# A fitted model's guesses

ML-DFT-r2SCAN run on La2Sc2In2RuO3 in #123 finished: localised surface plasmon Q factor (−ε1/ε2) for 633 nm light = 0.0
ML-DFT-r2SCAN run on Zr6RhBi2 in #189 finished: elastic modulus = 151 GPa
ML-r2SCAN+rVV10 with HSE06 band edges run on P63/mmc BN(0001) on I-42d CuInSe2(110) finished: ΔEc (film relative to the substrate) = 3.4 eV
ML-r2SCAN+rVV10 run on BeGaAsPo in #160 finished: average volume per atom = 24 A^3/atom